ML estimates (not first-principles results).

[ML-r2SCAN] CaAgAl4 (Cmcm): total solar absorptance of an opaque surface = 32.3 %
[ML-r2SCAN] Ba2InSi3 (Cm): total solar absorptance of an opaque surface = 58.4 %
[ML-r2SCAN] La4Nd2Ti3V6Si12 (P-6m2): total solar absorptance of an opaque surface = 48.1 %
[ML-r2SCAN] LaMg3Ga2 (Cmmm): total solar absorptance of an opaque surface = 35.9 %
[ML-r2SCAN] Sc-V-Zn compound Sc3VZn2 (P4/mmm): total solar absorptance of an opaque surface = 49.8 %
[ML-r2SCAN] MnNi3N4 (manganese nickel nitride) (Cm): total solar absorptance of an opaque surface = 43.1 %
[ML-r²SCAN+rVV10] Co3Ni3Sn2GeS12 (P1): total solar absorptance of an opaque surface = 64.2 %
[ML-r2SCAN] Co-Zr-Sn compound Co2ZrSn (Fm-3m): total solar absorptance of an opaque surface = 52.6 %